Machine-learning estimates, not calculations

formula; theory; remark; work of separation [J/m²]
orthorhombic BaI2 (001) covered by tetragonal MnO2 (101); surrogate r2SCAN+rVV10; -; 0.59
Fm-3m BaF2(110) on C2/m CuNbO3(110); surrogate r2SCAN+rVV10; -; 0.96
tetragonal CoGa3 (001) covered by bcc V (110); surrogate r2SCAN+rVV10; -; 3.99
cubic RbF (100) covered by rock-salt TbN (100); surrogate r2SCAN+rVV10; -; 0.39
Fm-3m RbF(100) on P42/m PdS(001); surrogate r2SCAN+rVV10; -; 0.47
cubic SnTe (100) covered by tetragonal Ta4N5 (001); surrogate r2SCAN+rVV10; this method failed a lab check: work of separation; 1.16
Ti (0001) on a GaPO4 (01−12) substrate; surrogate r2SCAN+rVV10; this method failed a lab check: a work of adhesion's change between two substrates; 2.73
Os (0001) on a LaAlO3 (10−10) substrate; surrogate r2SCAN+rVV10; this method failed a lab check: a work of adhesion's change between two substrates; 1.22
monoclinic MoO2 (100) covered by hexagonal YCu5 (0001); surrogate r2SCAN+rVV10; -; 2.15
orthorhombic Ca3AsN (100) covered by orthorhombic Ag2SiO3 (001); surrogate r2SCAN+rVV10; -; 3.01
rock-salt KI (100) covered by monoclinic ScNbO4 (010); surrogate r2SCAN+rVV10; -; 0.6
cubic Ge (111) covered by cubic NiMnSb (111); surrogate r2SCAN+rVV10; this method failed a lab check: work of separation; 2.78
Fm-3m DyH2(111) on I4/mmm Ca2ZnN2(110); surrogate r2SCAN+rVV10; this method failed a lab check: work of separation; 1.11
rhombohedral Ba2PCl (0001) covered by FeB-type ZrGe (001); surrogate r2SCAN+rVV10; this method failed a lab check: work of separation; 0.65
tetragonal BiOI (001) covered by cubic CoSi2 (110); surrogate r2SCAN+rVV10; this method failed a lab check: work of separation; 0.34
orthorhombic BaZnF4 (010) covered by cubic LaPb3 (110); surrogate r2SCAN+rVV10; this method failed a lab check: work of separation; 0.62
fcc Au (110) covered by cubic V3Si (110); surrogate r2SCAN+rVV10; -; 4.21
Zn (0001) on a NiSi2 (111) substrate; surrogate r2SCAN+rVV10; this method has passed no lab check, and failed one on pairs that react; 1.65
fcc Al (110) covered by B2 YAg (100); surrogate r2SCAN+rVV10; -; 2.6
orthorhombic InBr (110) covered by hexagonal Ru7B3 (11-20); surrogate r2SCAN+rVV10; this method failed a lab check: work of separation; 1.73
P63/mmc ScTe(10-13) on P63/mmc CrSb(0001); surrogate r2SCAN+rVV10; -; 1.51
cubic Cs2TeBr6 (100) covered by tetragonal HfO2 (001); surrogate r2SCAN+rVV10; -; 0.22
monoclinic TaAs2 (10-1) covered by CsCl-type NdHg (110); surrogate r2SCAN+rVV10; -; 1.99
D03 Fe3Al (100) covered by hexagonal NbN (10-10); surrogate r2SCAN+rVV10; -; 4.46
P63/mmc InSe(0001) on P42/mnm MgH2(101); surrogate r2SCAN+rVV10; -; 0.21
cubic GaP (110) covered by CsCl-type PrHg (110); surrogate r2SCAN+rVV10; this method failed a lab check: work of separation; 1.87
monoclinic SrBi2O4 (100) covered by cubic ZrC (100); surrogate r2SCAN+rVV10; this method failed a lab check: work of separation; 0.55
cubic Cs2PbCl6 (100) covered by pyrochlore Gd2Ti2O7 (100); surrogate r2SCAN+rVV10; -; 0.75
α-Mg3Sb2 (10-11) covered by rhombohedral PtTe (0001); surrogate r2SCAN+rVV10; this method failed a lab check: work of separation; 0.5
cubic ZnSe (111)B covered by antifluorite Rh2P (111); surrogate r2SCAN+rVV10; this method failed a lab check: work of separation; 1.62
orthorhombic Ag2SiO3 (001) covered by hexagonal Nb2GaC (0001); surrogate r2SCAN+rVV10; this method failed a lab check: work of separation; 3.46
cubic ZrRh3 (110) covered by B2 TiTc (111); surrogate r2SCAN+rVV10; -; 5.25